At the ML-r2SCAN level, CaP3Se4 in P-1 shows an atomisation energy per atom of 3.44 eV atom⁻¹.